Machine-learning estimates, not calculations

1. ZrHfO$_4$ [Pc, #7], Si–Fe complex (Si$_{\mathrm{Zr}}$–Fe$_{\mathrm{Hf}}$), compositionally ordered alloy: ML-predicted HSE06 (remark: shallow levels aren't counted) ε(+/0) − E$_v$ 0.95 eV
2. MgO, F–Nb complex (F$_{\mathrm{i}}$–Nb$_{\mathrm{Mg}}$): ML-HSE06 complex binding energy for (Nb$_{\mathrm{Mg}}$–F$_{\mathrm{i}}$) (q = 0) formed from Nb$_{\mathrm{Mg}}$ (q = +1) + F$_{\mathrm{i}}$ (q = -1) (energy cost of separating the pair) 0.75 eV
3. La$_2$O$_3$ [P$\bar{3}$m1, #164], Co diffusing interstitially, hexagonal, q = +3: estimated r2SCAN migration barrier 1.48 eV
4. GaN [P63mc], Ag migration by the vacancy mechanism, wurtzite, on Ga's site, paired with a vacancy of Ga, charge -5: ML-predicted r2SCAN migration barrier 2.1 eV
5. rhombohedral AlLaO$_3$ [R$\bar{3}$c, #167], Mn–Hf complex (Mn$_{\mathrm{i}}$–Hf$_{\mathrm{Al}}$): surrogate HSE06 (remark: shallow levels aren't counted) ε(5+/4+) − E$_v$ 0.82 eV
6. Al$_5$Y$_3$O$_{12}$ [Ia$\bar{3}$d, #230], Br–vacancy pair moving on the O sublattice, garnet, q = +1: ML-estimated r2SCAN migration barrier 3.7 eV
7. monoclinic ZrO$_2$ [P2$_1$/c, #14], Fe–Ba complex (Fe$_{\mathrm{i}}$–Ba$_{\mathrm{Zr}}$): ML-predicted HSE06 complex binding energy for (Ba$_{\mathrm{Zr}}$–Fe$_{\mathrm{i}}$) (q = -1) formed from Ba$_{\mathrm{Zr}}$ (q = -2) + Fe$_{\mathrm{i}}$ (q = +1) (energy cost of separating the pair) 0.76 eV
8. wurtzite AlN [P63mc], Sr on Al's site next to interstitial Na: ML-predicted HSE06 complex binding energy for E$_F$ at midgap (energy cost of separating the pair) 0.84 eV
9. ferroelectric orthorhombic HfO$_2$, Mo–Lu complex (Mo$_{\mathrm{Hf}}$–Lu$_{\mathrm{Hf}}$): surrogate HSE06 complex binding energy for (Lu$_{\mathrm{Hf}}$–Mo$_{\mathrm{Hf}}$) (q = 0) formed from Lu$_{\mathrm{Hf}}$ (q = -1) + Mo$_{\mathrm{Hf}}$ (q = +1) (energy cost of separating the pair) 0.27 eV
10. C [Fd$\bar{3}$m, #227], Li–Al complex (Li$_{\mathrm{i}}$–Al$_{\mathrm{C}}$): ML-predicted HSE06 complex binding energy for (Al$_{\mathrm{C}}$–Li$_{\mathrm{i}}$) (q = +1) formed from Al$_{\mathrm{C}}$ (q = 0) + Li$_{\mathrm{i}}$ (q = +1) (energy cost of separating the pair) 1.33 eV
11. β-Ga$_2$O$_3$, Li–Ga complex (Li$_{\mathrm{i}}$–Ga$_{\mathrm{i}}$): estimated HSE06 complex binding energy for E$_F$ at the CBM (energy cost of separating the pair) -0.02 eV
12. GaAs, La–Ga complex (La$_{\mathrm{Ga}}$–Ga$_{\mathrm{As}}$): ML-estimated HSE06 (remark: shallow levels aren't counted) ε(0/-) − E$_v$ 0.67 eV
13. cubic Sc2O3 [Ia-3], Ga on Sc's site next to interstitial H: ML-predicted HSE06 complex binding energy for (Ga$_{\mathrm{Sc}}$–H$_{\mathrm{i}}$) (q = +1) formed from Ga$_{\mathrm{Sc}}$ (q = 0) + H$_{\mathrm{i}}$ (q = +1) (energy cost of separating the pair) 0.31 eV
14. rutile GeO$_2$, Ge–C complex (Ge$_{\mathrm{i}}$–C$_{\mathrm{i}}$): surrogate HSE06 (remark: shallow levels aren't counted) ε(6+/4+) − E$_v$ 0.8 eV
15. GaSb, Re diffusing interstitially, q = 0: estimated r2SCAN migration barrier 0.81 eV
16. SiC [F$\bar{4}$3m, #216], Mg diffusing interstitially, 3C, q = +2: surrogate r2SCAN migration barrier 2.54 eV
17. BN [F-43m], C on B's site next to interstitial Cl: ML-estimated HSE06 complex binding energy for E$_F$ at midgap (energy cost of separating the pair) 0.22 eV
18. α-Al$_2$O$_3$ [R$\bar{3}$c, #167], vacancy–O complex (V$_{\mathrm{Al}}$–O$_{\mathrm{Al}}$): ML-HSE06 complex binding energy for (O$_{\mathrm{Al}}$–V$_{\mathrm{Al}}$) (q = -1) formed from O$_{\mathrm{Al}}$ (q = +1) + V$_{\mathrm{Al}}$ (q = -2) (energy cost of separating the pair) 2.5 eV
19. Si2N2O [Cmc21], Li on Si's site next to interstitial Cr: ML-predicted HSE06 (remark: shallow levels aren't counted) ε(0/-) − E$_v$ 2.2 eV
20. GaP, Cr–Se complex (Cr$_{\mathrm{i}}$–Se$_{\mathrm{P}}$): ML-estimated HSE06 (remark: shallow levels aren't counted) ε(2+/+) − E$_v$ 0.83 eV
21. SnO [P4/nmm, #129], S diffusing interstitially, tetragonal, q = -2: surrogate HSE06 migration barrier 0.44 eV
22. alpha-quartz SiO$_2$, N–Cu complex (N$_{\mathrm{i}}$–Cu$_{\mathrm{i}}$): ML-estimated HSE06 (remark: shallow levels aren't counted) E$_c$ − ε(+/0) 4.75 eV
23. ZnTe, N diffusing interstitially, q = -2: surrogate r2SCAN migration barrier 1.13 eV
24. ZnO, Te–Sb complex (Te$_{\mathrm{O}}$–Sb$_{\mathrm{Zn}}$): ML-estimated HSE06 complex binding energy for (Sb$_{\mathrm{Zn}}$–Te$_{\mathrm{O}}$) (q = +3) formed from Sb$_{\mathrm{Zn}}$ (q = +3) + Te$_{\mathrm{O}}$ (q = 0) (energy cost of separating the pair) 0.15 eV
25. zinc-blende SiGe [F$\bar{4}$3m, #216], vacancy–Be complex (V$_{\mathrm{Si}}$–Be$_{\mathrm{Ge}}$), compositionally ordered alloy: ML-estimated HSE06 complex binding energy for (Be$_{\mathrm{Ge}}$–V$_{\mathrm{Si}}$) (q = 0) formed from Be$_{\mathrm{Ge}}$ (q = -2) + V$_{\mathrm{Si}}$ (q = +1) + h⁺ (energy cost of separating the pair) 1.35 eV
26. CuAu-I ordered GaInAs$_2$ [P$\bar{4}$m2, #115], Cu–Cd complex (Cu$_{\mathrm{In}}$–Cd$_{\mathrm{Ga}}$), compositionally ordered alloy: ML-HSE06 (remark: shallow levels aren't counted) ε(-/2-) − E$_v$ 0.33 eV
27. diamond cubic Si [Fd-3m], Bi on Si's site next to interstitial Fe: ML-predicted HSE06 complex binding energy for E$_F$ at midgap (energy cost of separating the pair) -0.13 eV
28. Si$_3$N$_4$ [P6$_3$/m, #176], C diffusing interstitially, β-phase, q = -2: ML-estimated r2SCAN migration barrier 1.02 eV
29. cuprite Cu$_2$O, Li–Ge complex (Li$_{\mathrm{i}}$–Ge$_{\mathrm{Cu}}$): ML-estimated HSE06 complex binding energy for (Ge$_{\mathrm{Cu}}$–Li$_{\mathrm{i}}$) (q = +2) formed from Ge$_{\mathrm{Cu}}$ (q = +1) + Li$_{\mathrm{i}}$ (q = +1) (energy cost of separating the pair) -0.57 eV
30. bixbyite In$_2$O$_3$ [Ia$\bar{3}$, #206], W–As complex (W$_{\mathrm{In}}$–As$_{\mathrm{In}}$): surrogate HSE06 complex binding energy for E$_F$ at midgap (energy cost of separating the pair) -1.31 eV
31. Ge, O–B complex (O$_{\mathrm{Ge}}$–B$_{\mathrm{Ge}}$): ML-estimated HSE06 complex binding energy for neutral pair from neutral constituents (energy cost of separating the pair) 0.73 eV
32. rutile SnO2 [P42/mnm], Ca on Sn's site next to Zn on Sn's site: estimated HSE06 complex binding energy for (Ca$_{\mathrm{Sn}}$–Zn$_{\mathrm{Sn}}$) (q = +1) formed from Ca$_{\mathrm{Sn}}$ (q = 0) + Zn$_{\mathrm{Sn}}$ (q = +1) (energy cost of separating the pair) 1.41 eV